Machine-learning estimates, not calculations

| Formula | Method | Remark | Separation work [J m⁻²] |
|---|---|---|---|
| orthorhombic thallium(III) fluoride (010) with a cubic tantalum nitride (100) overlayer | ML-estimated r2SCAN+rVV10 | this method failed a lab check: work of separation | 4.7 |
| P63/mmc NbSe2(0001) on P-3m1 HfS2(0001) | ML-estimated r2SCAN+rVV10 | this method failed a lab check: work of separation | 0.32 |
| Fm-3m Cu(110) on Cmcm TiSi2(010) | ML-estimated r2SCAN+rVV10 | - | 3.67 |
| I4/mmm VNi3(001) on Fm-3m Ag(100) | ML-estimated r2SCAN+rVV10 | - | 2.98 |